Rough figures, taken from calculations and perturbed at random.

For S on C's site next to interstitial F in 4H-SiC (P63mc), the approximate HSE06 binding energy Eb for Fermi level at the conduction band minimum (positive = bound) is about 0.72 eV.
At the approximate HSE06 level, the binding energy Eb for Ba_{Hf}′′ + W_{Hf}•• ⇌ (Ba_{Hf}–W_{Hf})× (positive = bound) for the Ba_{Hf}–W_{Hf} pair in monoclinic hafnium(IV) oxide is about 1.39 eV.
The value we adopt for the approximate HSE06 binding energy Eb for Fermi level in the middle of the gap (positive = bound) of In on Hf's site next to N on O's site in monoclinic HfO2 (P21/c) is -0.6 eV.
For a system consisting of the Al_{Si}–Al_{Si} pair in zircon-type ZrSiO₄ (remark: Al_Si–Al_Si(+2) can rearrange into a lower defect; the host may rearrange around Al_Si–Al_Si(+2)), the approximate HSE06 binding energy Eb for Fermi level at the valence band maximum (positive = bound) is about 1.1 eV.
For the binding energy Eb for As_{N}• + Cd_{Ga}× ⇌ (As_{N}–Cd_{Ga})• (positive = bound) for the As_{N}–Cd_{Ga} pair in gallium mononitride (remark: As_N–Cd_Ga can rearrange into a lower defect), the approximate HSE06 value is about 1.20 eV.
